Approximate values from a learned model for materials that may not exist:

Calculations on an isolated In impurity in hexagonal platinum in P63/mmc with ML-DFT (r2SCAN) yield an enthalpy of solution from the pure element of -1.6 eV.
With ML-DFT (r2SCAN), we obtain for the (001) surface of CoNi2Si in Pnma a WF of 4.8 eV.
With ML-DFT (r2SCAN), we obtain for the (103) surface plane of tetragonal Fe2Co4AsN in P4/mmm a surface formation energy of 1.6 J/m².
Calculations on the (106) surface plane of tetragonal Na3SrNb4O12 in P42mc with ML-DFT (r2SCAN) yield a WF of 3.2 eV.
With ML-hybrid DFT (HSE06), we obtain for trigonal Mg5InSb4 in P-3 a predicted band-gap energy of 0.0 eV.
Calculations on a-Zn0.57Ti0.27Sn0.16Ox with ML-DFT (r2SCAN) (remark: a learned potential made the glass) yield a static relative permittivity of 18.
Calculations on rhombohedral Sr3Ga2O6 in R-3c (300 K) with ML-r2SCAN+U yield a κ_L (isotopically pure) of 1.9 W/(m·K).
Calculations on orthorhombic GdBiAl2O6 in Pmn21 with ML-DFT (r2SCAN) yield a shear modulus G of 117 GPa.
Calculations on amorphous SiO2/HfO2 with an oxide layer of Tm, at 10.9×10¹⁴ cations/cm² with ML-DFT (r2SCAN) (remark: a learned potential made the glass; this method failed a lab check; the HfO2 is largely crystalline) yield a ΔV_th of -0.24 V.
With ML-DFT (r2SCAN), we obtain for the (111) surface of Pb7InTe8 in Fm-3m a meta-GGA (r2SCAN) adsorption energy for *H of 0.3 eV.
With ML-r2SCAN with hybrid band edges, we obtain for the Sm0.8Sr0.2O1.4/4H-SiC interface (remark: a learned potential made the glass; this method failed a lab check; 4f levels left out) a conduction band offset (CBO, the insulator relative to the semiconductor) of -0.4 eV.
Calculations on monoclinic Sr2Ir2In3Sn in Cm with ML-DFT (r2SCAN) yield a shear modulus G of 32 GPa.
With ML-r2SCAN+rVV10 with HSE06 band edges, we obtain for orthorhombic RuB2(100) on cubic LiBr(100) (remark: this method failed a lab check) a Φ_Bn of 3.3 eV.
Calculations on Ir in the Pd matrix (T = 800 K) with ML-DFT (r2SCAN) yield a Gibbs free energy of grain boundary segregation of -0.1 eV.
With ML-DFT (r2SCAN), we obtain for the (010) surface plane of monoclinic CuZrSbO5 in Cc a meta-GGA (r2SCAN) adsorption energy for *F of -0.6 eV.
Calculations on V3Cr3C in Fd-3m with ML-r2SCAN, quasi-harmonic to first order yield a r²SCAN orientation-averaged coefficient of linear thermal expansion at 300 K of 6 ppm/°C.